{"formula": "AlBr6Cs2Na", "sg": "P-3m1, no. 164", "xc": "ML-r2SCAN+rVV10", "hole mass [m_e]": 2.10}